Within ML-r²SCAN+U, Mg6V2Zn3Co5O20 [P1, no. 1] is found to have an E(VB) − E(VB−1) in the spin channel of the valence-band maximum of 0.058 eV.
PbVCl6 [P-31c, no. 163] was studied in ML-r²SCAN+U+rVV10, where its E(VB) − E(VB−1) in the spin channel of the valence-band maximum equals 0.018 eV.
Within ML-DFT (r2SCAN), Y3HgCrS7 [P63, no. 173] is found to have an E(VB) − E(VB−1) in the spin channel of the valence-band maximum of 0.006 eV.
Sr2Hg2CuAlO6 [Pmc21, no. 26] was studied in ML-r²SCAN+U, where its E(VB) − E(VB−1) in the spin channel of the valence-band maximum equals 0.006 eV.
Within ML-DFT (r2SCAN), Ba2ReF8 [C2/m, no. 12] is found to have an E(VB) − E(VB−1) in the spin channel of the valence-band maximum of 0.020 eV.
Ca3Fe3NbSi2O14 [P321, no. 150] was studied in ML-r²SCAN+U, where its E(VB) − E(VB−1) in the spin channel of the valence-band maximum equals 0.016 eV.
Within ML-r²SCAN+U, SrCrP2O7 [P21/c, no. 14] is found to have an E(VB) − E(VB−1) in the spin channel of the valence-band maximum of 0.000 eV.
Tl2NiMnF6 [Fm-3m, no. 225] was studied in ML-r²SCAN+U, where its E(VB) − E(VB−1) in the spin channel of the valence-band maximum equals 0.067 eV.